Estimated by a model fitted to DFT

A vacancy on the Si sublattice complexed with the H interstitial (V_Si–Hᵢ) in alpha-quartz silicon dioxide (space group P3₂21, trigonal) was studied in estimated hybrid DFT (HSE06), where its binding energy (positive if they attract) (v_Si(-2) + H_i(+1) → v_Si–H_i(-1)) equals 4.68 eV.